Ba2Ni21B6 (space group #225) by ML-r²SCAN → bulk modulus K 177 GPa
YW2Mn (space group #216) by ML-r²SCAN → bulk modulus K 134 GPa
La2Ga2B9 (space group #139) by ML-GGA-PBEsol → bulk modulus K 132 GPa
RuIn3Ir4 (space group Cmc21) by ML-r²SCAN → bulk modulus K 218 GPa
Hf2Zr6TeSe3 (space group C2) by ML-r²SCAN → bulk modulus K 115 GPa
BaCuSn2Ge (space group #107) by ML-r²SCAN → bulk modulus K 57 GPa
double perovskite Ba2ZnUO6 by ML-r²SCAN → bulk modulus K 123 GPa
Rb2AgGe3Sb (space group P213) by ML-r²SCAN → bulk modulus K 24.5 GPa
Mg4Rh7Sb6 (space group #229) by ML-r²SCAN → bulk modulus K 131 GPa
CuHf2N3 (space group R-3m) by ML-r²SCAN → bulk modulus K 197 GPa
TlInSrSe4 (space group Pnma) by ML-r²SCAN+rVV10 → bulk modulus K 34.8 GPa
Ac8Ti9S12 (space group #122) by ML-r²SCAN → bulk modulus K 84 GPa